# Learned estimates of DFT results

We ran ML-r2SCAN with HSE06's shift on amorphous arsenic-tellurium-selenium (36 at.% As, 50 at.% Te and 14 at.% Se) (remark: a learned potential made the glass; this method failed a lab check) and found that its predicted Tauc gap is 0.79 eV.